Values estimated by a neural network (not simulated directly)

When K2O (111) [Fm-3m]/Ge (110) [Fd-3m] is calculated with ML-r²SCAN+rVV10 (remark: this method failed a lab check), the work of separation is 0.47 J m⁻². When Fm-3m HfC(100) on P63/mmc Cd(0001) is calculated with ML-r²SCAN+rVV10 (remark: this method failed a lab check), the work of separation is 1.33 J m⁻². When F-43m BP(111)B on F-43m ZnS(110) is calculated with ML-r²SCAN+rVV10 (remark: this method failed a lab check), the work of separation is 1.01 J m⁻². We ran ML-r²SCAN+rVV10 on BaS (100) [Fm-3m]/GdAlO3 (100) [Pnma] (remark: this method failed a lab check) and found that its work of separation is 0.76 J m⁻². We ran ML-r²SCAN+rVV10 on InS (100) [Pnnm]/AgGaTe2 (110) [I-42d] (remark: this method failed a lab check) and found that its work of separation is 0.32 J m⁻². We ran ML-r²SCAN+rVV10 on ZnSnAs2 (100) [I-42d]/LaCuOS (001) [P4/nmm] (remark: this method failed a lab check) and found that its work of separation is 1.16 J m⁻². We ran ML-r²SCAN+rVV10 on P63/mmc Zr2InN(0001) on I41/amd YPO4(110) (remark: this method failed a lab check) and found that its work of separation is 1.46 J m⁻². We ran ML-r²SCAN+rVV10 on YScO3 (110) [Pnma]/Cu2CdGeS4 (010) [Pmn21] (remark: this method failed a lab check) and found that its work of separation is 0.84 J m⁻². When Pm-3m HoHg(110) on Fm-3m BaO(100) is calculated with ML-r²SCAN+rVV10 (remark: this method failed a lab check), the work of separation is 1.33 J m⁻². When SrAl4O7 (110) [C2/c]/Sb (0001) [R-3m] is calculated with ML-r²SCAN+rVV10 (remark: this method failed a lab check), the work of separation is 0.60 J m⁻². When Ge (110) [Fd-3m]/Lu2O3 (110) [Ia-3] is calculated with ML-r²SCAN+rVV10 (remark: this method failed a lab check), the work of separation is 1.11 J m⁻². We ran ML-r²SCAN+rVV10 on NbN (10-10) [P-6m2]/BaTiO3 (110) [P4mm] (remark: this method failed a lab check) and found that its work of separation is 0.94 J m⁻². We ran ML-r²SCAN+rVV10 on Fm-3m CaF2(110) on P4/mmm MnIr(110) (remark: this method failed a lab check) and found that its work of separation is 1.03 J m⁻². We ran ML-r²SCAN+rVV10 on MoO2 (010) [P21/c]/HfSiS (001) [P4/nmm] (remark: this method failed a lab check) and found that its work of separation is 0.44 J m⁻². When Pt (100) [Fm-3m]/W (110) [Im-3m] is calculated with ML-r²SCAN+rVV10 (remark: this method failed a lab check), the work of separation is 6.08 J m⁻². We ran ML-r²SCAN+rVV10 on Bi2Se3 (0001) [R-3m]/CaO (100) [Fm-3m] (remark: this method failed a lab check) and found that its work of separation is 0.35 J m⁻². We ran ML-r²SCAN+rVV10 on InGaO3 (11-20) [P63/mmc]/Na (100) [Im-3m], coincidence cell 3 (remark: this method failed a lab check) and found that its work of separation is 1.65 J m⁻². We ran ML-r²SCAN+rVV10 on CaHCl (001) [P4/nmm]/SnO2 (100) [P42/mnm] (remark: this method failed a lab check) and found that its work of separation is 0.27 J m⁻². We ran ML-r²SCAN+rVV10 on TiW (110) [Fd-3m] [bcc (110)]/MnGa (001) [P4/mmm] (remark: this method failed a lab check) and found that its work of separation is 4.53 J m⁻². We ran ML-r²SCAN+rVV10 on Au (111) [Fm-3m]/BaO2 (001) [I4/mmm] (remark: this method failed a lab check) and found that its work of separation is 0.63 J m⁻². When Ti2AlC (0001) [P63/mmc]/SrTiO3 (100) [Pm-3m] is calculated with ML-r²SCAN+rVV10 (remark: this method failed a lab check), the work of separation is 3.23 J m⁻². We ran ML-r²SCAN+rVV10 on NiB (111) [Cmcm]/SiO2 (110) [I-42d], coincidence cell 2 (remark: this method failed a lab check) and found that its work of separation is 1.54 J m⁻². When P4/nmm BiOCl(001) on Fm-3m Cu(100), fit 2 is calculated with ML-r²SCAN+rVV10 (remark: this method failed a lab check), the work of separation is 0.66 J m⁻². When Pd (111) [Fm-3m]/4H SiC (0001)B, coincidence cell 3 is calculated with ML-r²SCAN+rVV10 (remark: this method failed a lab check), the work of separation is 3.96 J m⁻². We ran ML-r²SCAN+rVV10 on AgBr (100) [Fm-3m]/Mg (0001) [P63/mmc], coincidence cell 4 (remark: this method failed a lab check) and found that its work of separation is 0.97 J m⁻². When Pd (110) [Fm-3m]/La2Si2O7 (001) [P21/c] is calculated with ML-r²SCAN+rVV10 (remark: this method failed a lab check), the work of separation is 1.21 J m⁻². When MgTe (10-10) [P63mc]/GeO2 (100) [P42/mnm] is calculated with ML-r²SCAN+rVV10 (remark: this method failed a lab check), the work of separation is 0.69 J m⁻². When SnS (100) [Pnma]/Ca4P2O (001) [I4/mmm] is calculated with ML-r²SCAN+rVV10 (remark: this method failed a lab check), the work of separation is 0.72 J m⁻². We ran ML-r²SCAN+rVV10 on P-4m2 AlInP2(100) [zincblende (110)] on P63/mmc CaIn2P2(10-10) (remark: this method failed a lab check) and found that its work of separation is 0.76 J m⁻². We ran ML-r²SCAN+rVV10 on I-43d Bi4Ge3O12(100) on P42/mnm TiO2(110), fit 2 (remark: this method failed a lab check) and found that its work of separation is 0.90 J m⁻². We ran ML-r²SCAN+rVV10 on Nb (100) [Im-3m]/CoAl2O4 (110) [Fd-3m] (remark: this method failed a lab check) and found that its work of separation is 2.26 J m⁻². We ran ML-r²SCAN+rVV10 on Co2MnAl (111) [Fm-3m]/MoS2 (0001) [P63/mmc] (remark: this method failed a lab check) and found that its work of separation is 1.65 J m⁻².